Surrogate-model predictions

At the ML-r2SCAN+rVV10 level, the TaN(10$\bar{1}$1) (P$\bar{6}$m2)/orthorhombic BaBr$_{2}$(101) interface (remark: this method failed a lab check: work of separation) shows an interface separation energy of 0.9 J/m².
At the ML-r2SCAN+rVV10 level, the cubic Co$_{2}$MnSi(111)/rhombohedral MgAl$_{2}$Se$_{4}$(0001) interface (remark: this method failed a lab check: work of separation) shows an interface separation energy of 0.84 J/m².
According to ML-r2SCAN+rVV10, the δ-Ni$_{2}$Si(101)/rhombohedral Sb$_{2}$TeSe$_{2}$(0001) interface (remark: this method failed a lab check: work of separation) has an interface separation energy of 1.11 J/m².
According to ML-r2SCAN+rVV10, the rock-salt LiF(100)/orthorhombic TlI(111) interface has an interface separation energy of 0.22 J/m².
According to ML-r2SCAN+rVV10, the cubic ZnS(110)/SiC(110) (F$\bar{4}$3m) interface has an interface separation energy of 1.55 J/m².
At the ML-r2SCAN+rVV10 level, the hexagonal SrPd$_{5}$(10$\bar{1}$0)/cubic LiZn(111) interface shows an interface separation energy of 3.02 J/m².
According to ML-r2SCAN+rVV10, the tetragonal HfH$_{2}$(101)/rhombohedral CaCN$_{2}$(01$\bar{1}$2) interface (remark: this method failed a lab check: work of separation) has an interface separation energy of 0.79 J/m².
At the ML-r2SCAN+rVV10 level, the cubic Fe(110)/hexagonal Mg(0001) interface shows an interface separation energy of 2.59 J/m².
According to ML-r2SCAN+rVV10, the cubic TaN(100)/tetragonal TiH$_{2}$(101) interface has an interface separation energy of 2.2 J/m².
At the ML-r2SCAN+rVV10 level, the orthorhombic CoGe$_{2}$(111)/tetragonal YSi$_{2}$(101) interface shows an interface separation energy of 2.23 J/m².
At the ML-r2SCAN+rVV10 level, I41/amd Sn(100) on Cmcm Ca3VN3(001) (remark: this method failed a lab check: work of separation) shows an interface separation energy of 1.24 J/m².
According to ML-r2SCAN+rVV10, the C15 YRh$_{2}$(100)/rhombohedral SrCN$_{2}$(01$\bar{1}$2) interface (remark: this method failed a lab check: work of separation) has an interface separation energy of 1.3 J/m².
At the ML-r2SCAN+rVV10 level, the α-V$_{2}$C(110)/orthorhombic ZrSi(001) interface shows an interface separation energy of 3.58 J/m².
At the ML-r2SCAN+rVV10 level, the tetragonal MnIr(112)/α-Ti$_{3}$AlC$_{2}$(0001) interface shows an interface separation energy of 4.57 J/m².
According to ML-r2SCAN+rVV10, the cubic HfC(100)/grossite CaAl$_{4}$O$_{7}$(110) interface (remark: this method failed a lab check: work of separation) has an interface separation energy of 1.33 J/m².
At the ML-r2SCAN+rVV10 level, the monoclinic MoO$_{2}$(10$\bar{1}$)/hexagonal YB$_{2}$(11$\bar{2}$0) interface shows an interface separation energy of 2.61 J/m².
At the ML-r2SCAN+rVV10 level, the hexagonal ZrNi$_{3}$(10$\bar{1}$0)/tetragonal Ta$_{4}$N$_{5}$(100) interface shows an interface separation energy of 3.3 J/m².
According to ML-r2SCAN+rVV10, the cubic PtSn$_{2}$(110)/rutile IrO$_{2}$(100) interface has an interface separation energy of 1.95 J/m².
At the ML-r2SCAN+rVV10 level, the orthorhombic ThS$_{2}$(011)/cubic BaSe(100) interface shows an interface separation energy of 0.54 J/m².
At the ML-r2SCAN+rVV10 level, Pm-3m VRh3(111) on R-3m Ge4As2Te7(0001) (remark: this method failed a lab check: work of separation) shows an interface separation energy of 2.04 J/m².
According to ML-r2SCAN+rVV10, the hexagonal MnAs(10$\bar{1}$0)/cubic ZrRh$_{3}$(100) interface has an interface separation energy of 3.24 J/m².
At the ML-r2SCAN+rVV10 level, the cubic V$_{3}$Sn(100)/orthorhombic NiSi(001) interface shows an interface separation energy of 3.65 J/m².
According to ML-r2SCAN+rVV10, Pm-3m Ti3AlN(100) on P63/mmc Be(10-11) has an interface separation energy of 2.92 J/m².
At the ML-r2SCAN+rVV10 level, the fcc Pd(110)/orthorhombic TiSi(001) interface shows an interface separation energy of 3.96 J/m².